Approximate values from a learned model for real and hypothetical materials (not calculations):

## K2BeGeO4 in P4332
ML-r2SCAN results
m_h*: 6.6 m₀

## Co5PtTe12 in No. 12
ML-r2SCAN+rVV10 results
formation energy: -0.20 eV per atom